Estimates from a network trained on simulations for possibly hypothetical materials:

We ran ML-r2SCAN meta-GGA on amorphous SiO$_2$/HfO$_2$ with a mixed-oxide dipole layer (75% P, 25% Pa) (remark: a learned potential made the glass; this method failed a lab check; the HfO2 is largely crystalline) and found that its shift in threshold voltage is -0.555 V.

When GaGeO$_2$ in #160 is calculated with ML-r2SCAN meta-GGA, the predicted band gap is 0.00 eV.